Machine-learning estimates, not calculations

According to ML-r²SCAN+rVV10, P3̄m1 Ta₂C(011̄1) on top of I4/mmm KAgO(101) (remark: this method failed a lab check: work of separation) has a work of separation per unit area of 1.91 J/m².

According to ML-r²SCAN+rVV10, Pm-3m MgPd(100) on F-43m CdSe(100) (remark: this method failed a lab check: work of separation) has a work of separation per unit area of 1.75 J/m².

According to ML-r²SCAN+rVV10, Pm3̄m CoAl(111) on top of P6₃/mmc ScTe(101̄0) has a work of separation per unit area of 2.31 J/m².

According to ML-r²SCAN+rVV10, Pm3̄m ScAl₃(111) on top of Pm3̄m LiTl(111) has a work of separation per unit area of 1.4 J/m².

According to ML-r²SCAN+rVV10, Pnma Ca₂Si(011) on top of F4̄3m ZrCoBi(110) has a work of separation per unit area of 1.5 J/m².

At the ML-r²SCAN+rVV10 level, Pbam Ca₂SnO₄(101) on top of Pn3̄m Ag₂O(110) shows a work of separation per unit area of 1.49 J/m².

According to ML-r²SCAN+rVV10, a Ni(001)/CaWO₄(112) (scheelite type) stack (remark: this method failed a lab check: a work of adhesion's change between two substrates) has an interface separation energy of 1.11 J/m².

At the ML-r²SCAN+rVV10 level, P6/mmm YB₂(112̄0) on top of Pm3̄m Ba₃SnO(110) shows a work of separation per unit area of 1.22 J/m².

At the ML-r²SCAN+rVV10 level, Fm3̄m Pb(100) on top of P6/mmm ThNi₂(0001) shows a work of separation per unit area of 2.44 J/m².

At the ML-r²SCAN+rVV10 level, I4₁md NbP(103) on top of I4/mmm NbPd₃(001) shows a work of separation per unit area of 3.93 J/m².

At the ML-r²SCAN+rVV10 level, P6₃/mmc MnSb(101̄1) on top of Pnnm InS(010) (remark: this method failed a lab check: work of separation) shows a work of separation per unit area of 1.35 J/m².

According to ML-r²SCAN+rVV10, P6₃/mmc C(0001) on top of C2/m NbSb₂(201̄) has a work of separation per unit area of 0.38 J/m².

According to ML-r²SCAN+rVV10, I-43d Y2C3(110) on P63/mmc Tc(0001) has a work of separation per unit area of 2.71 J/m².

According to ML-r²SCAN+rVV10, Pmmn RuB₂(001) on top of I4/mcm Hf₂Si(001) has a work of separation per unit area of 4.72 J/m².

According to ML-r²SCAN+rVV10, Fm-3m Pd(110) on P63/mmc AlTi4N3(0001) has a work of separation per unit area of 5.3 J/m².

At the ML-r²SCAN+rVV10 level, Pm3̄n Nb₃Pt(111) on top of Pm3̄m TmIn₃(111) shows a work of separation per unit area of 3 J/m².